Machine-learning estimates, not calculations

alpha-Al2O3, magnesium substituting for aluminum paired with magnesium on the aluminum site
functional: surrogate HSE06
energy released by the reaction Mg_Al(0) + Mg_Al(+1) → Mg_Al–Mg_Al(+1): 0.51 eV

4H-SiC, B_Si-F_Si complex
functional: ML-predicted HSE06
fixed-charge binding energy (q = +2): 1.89 eV

wurtzite GaN [P63mc], Zn at a site normally held by Ga adjacent to substitutional Se on the N site
functional: estimated HSE06
remark: shallow levels aren't counted
transition level above valence band (+1/0): 0.02 eV

rutile SnO2, first-neighbour pair formed by the C_O substitutional defect and the Cu_Sn substitutional defect
functional: estimated HSE06
fixed-charge binding energy (q = +3): 5.8 eV

CdTe, -2 state of Ta_Cd bound to a nearest-neighbour Cd vacancy, zinc-blende
functional: ML-r2SCAN
long-range migration barrier: 1.46 eV

wurtzite ZnO [P63mc], Ag on Zn's site next to a vacancy of Zn
functional: estimated HSE06
remark: shallow levels aren't counted
E(-1/-2) − E_VBM: 1.22 eV

β-Ga2O3, extra, interstitial gallium atom next to a Na_i interstitial
functional: surrogate HSE06
remark: shallow levels aren't counted
transition level above valence band (+4/+2): 3.22 eV

monoclinic ZrO2 [P21/c], I on O's site next to W on Zr's site
functional: ML-HSE06
remark: shallow levels aren't counted
+5/+3 level below the conduction band minimum: 4.86 eV

monoclinic HfO2, nearest-neighbor pair of a Cr interstitial and As substituting for Hf
functional: estimated HSE06
binding energy with the Fermi level at the conduction band's bottom: 0.61 eV

Cu2O [Pn-3m], complex of one Si atom in place of a host Cu atom and In at a site normally held by Cu at nearest-neighbour separation
functional: ML-estimated HSE06
remark: shallow levels aren't counted
thermodynamic charge transition level (+2/+1) from the valence band: 0.63 eV

Si-I, As at a Si site next to Cl substituting for Si
functional: ML-predicted HSE06
binding energy (positive if they attract) (As_Si(+1) + Cl_Si(+1) → As_Si–Cl_Si(+2)): 0.73 eV

zinc-blende AlAs, Sn on the Al sublattice with a vacancy on the Al sublattice as its nearest neighbour
functional: ML-estimated HSE06
remark: shallow levels aren't counted
ε(-1/-2) above the valence band maximum: 1.09 eV